Approximate values from a learned model for materials that may not exist

1. amorphous Hf0.58Ti0.19Si0.13Te0.1Ox: ML-r2SCAN with HSE06's shift (remark: a learned potential made the glass; this method failed a lab check) estimated Tauc gap 4.18 eV
2. amorphous Te0.52S0.34Sb0.14: ML-r2SCAN with HSE06's shift (remark: a learned potential made the glass; this method failed a lab check) estimated Tauc gap 0.67 eV
3. amorphous Al0.58Te0.24Se0.14In0.04: ML-r2SCAN with HSE06's shift (remark: a learned potential made the glass; this method failed a lab check) estimated Tauc gap 1.58 eV
4. amorphous Si0.64B0.17Ge0.11Ta0.08O1.96: ML-r2SCAN with HSE06's shift (remark: a learned potential made the glass; this method failed a lab check) estimated Tauc gap 6.07 eV
5. amorphous Ti0.55Nb0.26Ta0.15Si0.04O2.21: ML-r2SCAN with HSE06's shift (remark: a learned potential made the glass; this method failed a lab check) estimated Tauc gap 4.12 eV
6. amorphous Ga26As44Se30: ML-r2SCAN with HSE06's shift (remark: a learned potential made the glass; this method failed a lab check) estimated Tauc gap 1.22 eV
7. amorphous Ag0.46Ga0.36Te0.12Se0.06: ML-r2SCAN with HSE06's shift (remark: a learned potential made the glass; this method failed a lab check) estimated Tauc gap 1.08 eV
8. amorphous hafnium aluminum oxynitride (Hf0.56Al0.44O1.339N0.294): ML-r2SCAN with HSE06's shift (remark: a learned potential made the glass; this method failed a lab check) estimated Tauc gap 4.30 eV
9. amorphous S0.43Sb0.35Ge0.22: ML-r2SCAN with HSE06's shift (remark: a learned potential made the glass; this method failed a lab check) estimated Tauc gap 0.72 eV
10. amorphous As29Se31S40: ML-r2SCAN with HSE06's shift (remark: a learned potential made the glass; this method failed a lab check) estimated Tauc gap 1.81 eV
11. amorphous Hf0.6Al0.21Zr0.11Ti0.08O1.9: ML-r2SCAN with HSE06's shift (remark: a learned potential made the glass; this method failed a lab check) estimated Tauc gap 4.44 eV
12. amorphous As28Ga23Se49: ML-r2SCAN with HSE06's shift (remark: a learned potential made the glass; this method failed a lab check) estimated Tauc gap 1.44 eV
13. amorphous Zr76P14Mo10 oxide: ML-r2SCAN with HSE06's shift (remark: a learned potential made the glass; this method failed a lab check) estimated Tauc gap 4.24 eV
14. amorphous Hf0.61Sr0.39O1.61: ML-r2SCAN with HSE06's shift (remark: a learned potential made the glass; this method failed a lab check) estimated Tauc gap 5.45 eV
15. amorphous Si91P9 oxide: ML-r2SCAN with HSE06's shift (remark: a learned potential made the glass; this method failed a lab check) estimated Tauc gap 7.99 eV
16. amorphous Al0.83Y0.17Ox: ML-r2SCAN with HSE06's shift (remark: a learned potential made the glass; this method failed a lab check) estimated Tauc gap 5.81 eV
17. amorphous Zr0.6Nb0.31La0.09O2.11: ML-r2SCAN with HSE06's shift (remark: a learned potential made the glass; this method failed a lab check) estimated Tauc gap 4.46 eV
18. amorphous Pt80Zr11Hf7Si2 oxide: ML-r2SCAN with HSE06's shift (remark: a learned potential made the glass; this method failed a lab check) estimated Tauc gap 3.70 eV
19. amorphous Hf0.54P0.19Ta0.15Si0.12O2.17: ML-r2SCAN with HSE06's shift (remark: a learned potential made the glass; this method failed a lab check) estimated Tauc gap 5.28 eV
20. amorphous Nb0.58Al0.21Ti0.18Si0.03O2.19: ML-r2SCAN with HSE06's shift (remark: a learned potential made the glass; this method failed a lab check) estimated Tauc gap 4.21 eV
21. amorphous Si72Ni28 oxide: ML-r2SCAN with HSE06's shift (remark: a learned potential made the glass; this method failed a lab check) estimated Tauc gap 5.27 eV
22. amorphous Al0.6Nb0.4O1.9: ML-r2SCAN with HSE06's shift (remark: a learned potential made the glass; this method failed a lab check) estimated Tauc gap 4.38 eV
23. amorphous Ge27P13Se60: ML-r2SCAN with HSE06's shift (remark: a learned potential made the glass; this method failed a lab check) estimated Tauc gap 1.49 eV
24. amorphous La0.63Ta0.37O1.87: ML-r2SCAN with HSE06's shift (remark: a learned potential made the glass; this method failed a lab check) estimated Tauc gap 5.14 eV